Machine-learning estimates, not calculations

{"formula": "monoclinic hafnium dioxide", "case": "I_O–Al_Hf", "xc": "estimated HSE06", "Eb (positive if bound) for Fermi energy at mid-gap [eV]": 2.04}
{"formula": "corundum (aluminium oxide)", "case": "Sr_Al–Sn_Al", "xc": "ML-HSE06", "Eb (positive if bound) for Sn_Al^+ + Sr_Al^+ ⇌ (Sn_Al-Sr_Al)^2+ [eV]": 0.01}
{"formula": "rhombohedral yttrium oxyfluoride", "sg": "R-3m", "case": "tungsten hopping between interstitial positions, q=+2", "xc": "ML-r²SCAN", "migration barrier [eV]": 1.88}
{"formula": "zinc(II) oxide", "case": "vacancy-assisted diffusion of substitutional niobium on zinc sites, q=+1", "xc": "ML-HSE06", "migration barrier [eV]": 1.87}
{"formula": "cubic scandium(III) oxide", "case": "Sc_O–C_O", "xc": "ML-estimated HSE06", "remark": "shallow levels aren't counted", "(-/2-) level's depth below the conduction band minimum [eV]": 0.44}
{"formula": "h-boron nitride", "sg": "P63/mmc", "case": "K_i–La_B", "xc": "estimated HSE06", "Eb (positive if bound) for neutral pair from neutral constituents [eV]": 2.3}
{"formula": "monoclinic zirconium oxide", "case": "Li_i–S_O", "xc": "estimated HSE06", "Eb (positive if bound) for neutral pair from neutral constituents [eV]": 0.27}
{"formula": "zinc-blende GaAs", "sg": "F-43m", "case": "Cu on Ga's site next to Nb on Ga's site", "xc": "ML-predicted HSE06", "remark": "shallow levels aren't counted", "(-/2-) level relative to the valence band maximum [eV]": 1.28}
{"formula": "IGZO", "sg": "P2/m", "case": "Si_Ga–Li_Ga, long-range-ordered alloy", "xc": "surrogate HSE06", "Eb (positive if bound) for neutral pair from neutral constituents [eV]": 2.96}
{"formula": "indium(III) phosphide", "case": "vacancy-assisted diffusion of substitutional chlorine on phosphorus sites, q=+1", "xc": "ML-r²SCAN", "migration barrier [eV]": 2.19}
{"formula": "diamond cubic Si", "sg": "Fd-3m", "case": "C on Si's site next to interstitial Mn", "xc": "ML-HSE06", "remark": "shallow levels aren't counted", "(2+/+) level's depth below the conduction band minimum [eV]": 0.89}
{"formula": "2H-tungsten diselenide", "case": "Mg_W–Fe_W", "xc": "ML-HSE06", "remark": "shallow levels aren't counted", "(-/2-) level relative to the valence band maximum [eV]": 0.83}
{"formula": "bixbyite indium sesquioxide", "case": "Zr_In–In_O", "xc": "surrogate HSE06", "Eb (positive if bound) for neutral pair from neutral constituents [eV]": 1.18}
{"formula": "gold", "case": "vacancy-assisted diffusion of substitutional cobalt on gold sites", "xc": "ML-r²SCAN", "migration barrier [eV]": 0.69}
{"formula": "zinc-blende Si0.5Ge0.5", "case": "P_Si–C_Ge, long-range-ordered alloy", "xc": "ML-HSE06", "remark": "shallow levels aren't counted", "(+/0) level relative to the valence band maximum [eV]": 0.67}
{"formula": "4H-silicon carbide", "case": "Mg_C–F_C", "xc": "ML-HSE06", "Eb (positive if bound) for neutral pair from neutral constituents [eV]": 3.95}
{"formula": "Ga2O3", "sg": "C2/m", "case": "N migration by the vacancy mechanism, β-phase, on O's site, paired with a vacancy of O, charge +3", "xc": "ML-HSE06", "migration barrier [eV]": 1.88}
{"formula": "Cu2O", "sg": "Pn-3m", "case": "Mg on Cu's site next to interstitial N", "xc": "ML-HSE06", "Eb (positive if bound) for Mg_Cu^+ + N_i^- ⇌ (Mg_Cu-N_i)^0 [eV]": 1.56}
{"formula": "ceria (cerium(IV) oxide)", "sg": "Fm-3m", "case": "C_O–C_O", "xc": "ML-estimated HSE06", "remark": "shallow levels aren't counted", "(8+/6+) level relative to the valence band maximum [eV]": 0.88}
{"formula": "cubic diamond (carbon)", "case": "N_i–Al_C", "xc": "estimated HSE06", "Eb (positive if bound) for Fermi energy at mid-gap [eV]": 1.23}
{"formula": "HfZrO4", "sg": "Pc", "case": "Si on O's site next to interstitial Cr, an ordered alloy", "xc": "estimated HSE06", "Eb (positive if bound) for Si_O^4+ + Cr_i^2+ ⇌ (Si_O-Cr_i)^6+ [eV]": -0.39}
{"formula": "zircon-type ZrSiO4", "case": "Cu_i–P_O", "xc": "ML-estimated HSE06", "Eb (positive if bound) for P_O^2+ + Cu_i^2+ ⇌ (P_O-Cu_i)^4+ [eV]": -0.14}
{"formula": "cubic yttrium(III) oxide", "sg": "Ia-3", "case": "V_Y–Mg_Y", "xc": "ML-predicted HSE06", "Eb (positive if bound) for Mg_Y^- + V_Y^- ⇌ (Mg_Y-V_Y)^2- [eV]": 0.65}
{"formula": "CaF2", "sg": "Fm-3m", "case": "Cu on Ca's site next to O on F's site", "xc": "ML-estimated HSE06", "Eb (positive if bound) for Cu_Ca^3- + O_F^- ⇌ (Cu_Ca-O_F)^4- [eV]": -0.67}